Machine-learning estimates, not calculations

Formula, Method, Remark, Result
I4/mmm TiH2 (101)/P-3m1 CaCd2Sb2 (0001) junction, ML-estimated r²SCAN+rVV10, this method failed a lab check: work of separation, work of separation (WoS) 0.88 J m-2
Im-3m Ta (110)/Fm-3m BaS (100) junction, ML-estimated r²SCAN+rVV10, this method failed a lab check: work of separation, work of separation (WoS) 1.3 J m-2
P63/mmc V2AlC(0001) on Fm-3m Pt(100), ML-estimated r²SCAN+rVV10, -, work of separation (WoS) 6.39 J m-2
Fm-3m TiC(100) on R-3m Ba2PCl(10-14), ML-estimated r²SCAN+rVV10, this method failed a lab check: work of separation, work of separation (WoS) 0.76 J m-2
Pm-3m TmTl (110)/P6_3/mmc MoTe2 (0001) junction, ML-estimated r²SCAN+rVV10, this method failed a lab check: work of separation, work of separation (WoS) 1.03 J m-2
P63/mmc Tb(10-11) on Cmcm TiSi2(001), ML-estimated r²SCAN+rVV10, -, work of separation (WoS) 3.24 J m-2
Pnma Nb2C (100)/Fm-3m NdTe (100) junction, ML-estimated r²SCAN+rVV10, -, work of separation (WoS) 2.01 J m-2
Pnma PtSi (100)/P-6m2 ZrTe (10-10) junction, ML-estimated r²SCAN+rVV10, -, work of separation (WoS) 0.78 J m-2
R-3c Zr3O (10-11)/I4/mmm Sr2TiO4 (001) junction, ML-estimated r²SCAN+rVV10, this method failed a lab check: work of separation, work of separation (WoS) 1.47 J m-2
P6_3/mmc Nb2AlC (0001)/I-42m Cu2HgGeS4 (110) junction, ML-estimated r²SCAN+rVV10, this method failed a lab check: work of separation, work of separation (WoS) 3.22 J m-2
Cmcm Nb2B3(010) on Pnma BiCuS2(001), ML-estimated r²SCAN+rVV10, this method failed a lab check: work of separation, work of separation (WoS) 2.76 J m-2
Fm-3m Ir (100)/F-43m TiNiSn (110) junction, ML-estimated r²SCAN+rVV10, this method failed a lab check: work of separation, work of separation (WoS) 5.05 J m-2
P4/mmm TiAlN2 (001) [rock salt (100)]/P6/mmm ThNi2 (10-10) junction, ML-estimated r²SCAN+rVV10, -, work of separation (WoS) 3.3 J m-2
Pd (111) on a W2C (111) substrate, ML-estimated r²SCAN+rVV10, "this method has passed no lab check, and failed one on pairs that react", interfacial cleavage energy 4.03 J m-2
I4/mmm Bi2O2Se (101)/Imma Zn2SnO4 (001) [spinel (100)] junction, ML-estimated r²SCAN+rVV10, -, work of separation (WoS) 1.09 J m-2
Pmn2_1 WTe2 (001)/R-3m KDyS2 (0001) junction, ML-estimated r²SCAN+rVV10, this method failed a lab check: work of separation, work of separation (WoS) 0.23 J m-2